Estimates, from a fitted model

# ML-estimated formation energy [eV atom⁻¹]; ML-estimated Debye temperature [kelvin]
LaAl₁.₅₂Ni₃.₄₈ = -0.53 360
Ce₀.₉Nd₀.₁O₁.₉ = -3.8 450
Mg₃Al = -0.03 390
Sr₂BaS₃ = -2.4 290
MgI2O8 = -0.68 310
La7Sn2 = -0.51 180
Cs₂LiPrCl₆ = -2.5 190
CuHg₂SO₆ = -1.1 240